Surrogate-model predictions (not calculations)

amorphous Sn85In10Zn5 oxide was studied in ML-r²SCAN+rVV10 (remark: a learned potential made the glass), where its Young's modulus (Y) equals 126 GPa.
amorphous Bi0.52Al0.27Hf0.21O1.6 was studied in ML-r²SCAN+rVV10 (remark: a learned potential made the glass), where its Young's modulus (Y) equals 74 GPa.
Within ML-r²SCAN+rVV10, amorphous Si0.54Al0.26Y0.2O1.77 (remark: a learned potential made the glass) is found to have a Young's modulus (Y) of 87 GPa.
Within ML-r²SCAN+rVV10, amorphous silicon zirconium oxynitride (Si0.79Zr0.21O1.195N0.537) (remark: a learned potential made the glass) is found to have a Young's modulus (Y) of 115 GPa.
amorphous Si49La29P22 oxide was studied in ML-r²SCAN+rVV10 (remark: a learned potential made the glass), where its Young's modulus (Y) equals 62 GPa.
amorphous Hf86Y14 oxide was studied in ML-r²SCAN+rVV10 (remark: a learned potential made the glass), where its Young's modulus (Y) equals 146 GPa.
Within ML-r²SCAN, amorphous W0.52Ta0.4Mg0.08 (remark: a learned potential made the glass; the modulus is about 15% above a fully relaxed glass's) is found to have a Young's modulus (Y) of 165 GPa.
Within ML-r²SCAN+rVV10, amorphous Te0.34Ge0.28Sb0.21Si0.17 (remark: a learned potential made the glass) is found to have a Young's modulus (Y) of 34.0 GPa.
amorphous Nb0.93Sc0.07Ox was studied in ML-r²SCAN+rVV10 (remark: a learned potential made the glass), where its Young's modulus (Y) equals 67 GPa.
amorphous Se0.6Ge0.2Te0.14Si0.06 was studied in ML-r²SCAN+rVV10 (remark: a learned potential made the glass), where its Young's modulus (Y) equals 14.4 GPa.
amorphous Si0.51Ni0.36Hf0.13 was studied in ML-r²SCAN (remark: a learned potential made the glass; the modulus is about 15% above a fully relaxed glass's), where its Young's modulus (Y) equals 149 GPa.
amorphous Se0.78As0.22 was studied in ML-r²SCAN+rVV10 (remark: a learned potential made the glass), where its Young's modulus (Y) equals 12.9 GPa.
amorphous Pb0.49Ta0.31Ge0.2O1.67 was studied in ML-r²SCAN+rVV10 (remark: a learned potential made the glass), where its Young's modulus (Y) equals 45.8 GPa.
amorphous H36Zn25N22O17 at 2.318 g/cm³ was studied in ML-r²SCAN+rVV10 (remark: a learned potential made the glass), where its Young's modulus (Y) equals 112 GPa.
amorphous Hf63Ta37 oxide was studied in ML-r²SCAN+rVV10 (remark: a learned potential made the glass), where its Young's modulus (Y) equals 129 GPa.
amorphous silicon boron oxynitride (Si0.77B0.23O1.147N0.492) was studied in ML-r²SCAN+rVV10 (remark: a learned potential made the glass), where its Young's modulus (Y) equals 96 GPa.
Within ML-r²SCAN+rVV10, amorphous Te0.55Ge0.33Se0.12 (remark: a learned potential made the glass) is found to have a Young's modulus (Y) of 21.2 GPa.
amorphous Mo65Al35 oxynitride with 5% N was studied in ML-r²SCAN+rVV10 (remark: a learned potential made the glass), where its Young's modulus (Y) equals 62 GPa.
Within ML-r²SCAN, amorphous Ni86W14 (remark: a learned potential made the glass; the modulus is about 15% above a fully relaxed glass's) is found to have a Young's modulus (Y) of 144 GPa.
Within ML-r²SCAN+rVV10, amorphous Ta0.65Nb0.16Zn0.11Ti0.08O2.29 (remark: a learned potential made the glass) is found to have a Young's modulus (Y) of 90 GPa.
Within ML-r²SCAN+rVV10, amorphous Te0.39As0.31Ge0.3 (remark: a learned potential made the glass) is found to have a Young's modulus (Y) of 26.7 GPa.
Within ML-r²SCAN+rVV10, amorphous HfTiOx (Hf:Ti = 78:22) (remark: a learned potential made the glass) is found to have a Young's modulus (Y) of 146 GPa.
Within ML-r²SCAN+rVV10, amorphous Hf0.62Si0.3Bi0.08O1.96 (remark: a learned potential made the glass) is found to have a Young's modulus (Y) of 107 GPa.
amorphous B0.63Y0.37Ox was studied in ML-r²SCAN+rVV10 (remark: a learned potential made the glass), where its Young's modulus (Y) equals 82 GPa.